Values estimated by a neural network.

Calculations on AuGaRu2 (Pmmn) with ML-DFT (r2SCAN) yield a reflectance (dip in reflectance) of 58 %.
With ML-DFT (r2SCAN), we obtain for Ge4Rh3SiSr2 (P-4m2) a reflectance (dip in reflectance) of 41 %.
Calculations on BaFe4Si12 (Im-3) with ML-DFT (r2SCAN) yield a reflectance (dip in reflectance) of 44 %.
With ML-DFT (r2SCAN), we obtain for Al4Ca3Ir4 (Immm) a reflectance (dip in reflectance) of 53 %.
Calculations on Ni2Cu13 (I-4m2) with ML-DFT (r2SCAN) yield a reflectance (dip in reflectance) of 58 %.
Calculations on AlRh4Si3 (R3) with ML-DFT (r2SCAN) yield a reflectance (dip in reflectance) of 38 %.
With ML-r2SCAN+rVV10, we obtain for SnGeTeSe3 (Cmmm) a reflectance (dip in reflectance) of 31 %.
Calculations on Al3IrRuTiZr3 (P-6) with ML-DFT (r2SCAN) yield a reflectance (dip in reflectance) of 50 %.
Calculations on Al5CaLa4 (P4/mmm) with ML-DFT (r2SCAN) yield a reflectance (dip in reflectance) of 59 %.
With ML-DFT (r2SCAN), we obtain for As18Cu18RhSr3Zr4 (P4_2/mmc) a reflectance (dip in reflectance) of 43 %.
With ML-r2SCAN+rVV10, we obtain for Ra2Sb2Se (Immm) a reflectance (dip in reflectance) of 28 %.
With ML-DFT (r2SCAN), we obtain for Ga2MgNi (P6_3/mcm) a reflectance (dip in reflectance) of 52 %.
Calculations on MgMnTaTi2 (P-6m2) with ML-DFT (r2SCAN) yield a reflectance (dip in reflectance) of 50 %.
Calculations on NpPSe (P4/nmm) with ML-DFT (r2SCAN) yield a reflectance (dip in reflectance) of 30 %.
With ML-DFT (r2SCAN), we obtain for Sc2In2MoAs2Pt (Pmm2) a reflectance (dip in reflectance) of 45 %.
With ML-r2SCAN+rVV10, we obtain for La5Sb4Si (I4/mmm) a reflectance (dip in reflectance) of 33 %.
Calculations on Au2GaZn (P4/mmm) with ML-DFT (r2SCAN) yield a reflectance (dip in reflectance) of 73 %.
Calculations on Ac5ScAg4 (I4mm) with ML-DFT (r2SCAN) yield a reflectance (dip in reflectance) of 51 %.
Calculations on SrIr2GeAu (I4mm) with ML-DFT (r2SCAN) yield a reflectance (dip in reflectance) of 43 %.
With ML-DFT (r2SCAN), we obtain for AsY2 (C2/m) a reflectance (dip in reflectance) of 33 %.
With ML-DFT (r2SCAN), we obtain for Al3Sc5 (P6_3/mcm) a reflectance (dip in reflectance) of 43 %.
With ML-DFT (r2SCAN), we obtain for AgTe (P63/mmc) a reflectance (dip in reflectance) of 22 %.
With ML-DFT (r2SCAN), we obtain for AuCu3Ge4La2 (P-4m2) a reflectance (dip in reflectance) of 49 %.
With ML-DFT (r2SCAN), we obtain for Ir4Sn4Th3 (Immm) a reflectance (dip in reflectance) of 43 %.